amorphous Si21Ge12Se67 by an ML model of a learned potential => density (d) 3.29 g/cc
amorphous Si0.73Al0.21Ti0.06OxNy (N/(N+O) = 0.21) by an ML model of a learned potential => density (d) 2.55 g/cc
amorphous La57Si35Ti8 oxide by an ML model of a learned potential => density (d) 4.95 g/cc
amorphous Si60Mg34Ta6 oxynitride with 30% N by an ML model of a learned potential => density (d) 3.16 g/cc
amorphous As29S71 by an ML model of a learned potential => density (d) 2.69 g/cc
amorphous Al0.55Si0.45O1.725 by an ML model of a learned potential => density (d) 2.53 g/cc
amorphous Si0.71Y0.16Sr0.13OxNy (N/(N+O) = 0.07) by an ML model of a learned potential => density (d) 3.09 g/cc
amorphous Ge39S50Te11 by an ML model of a learned potential => density (d) 3.47 g/cc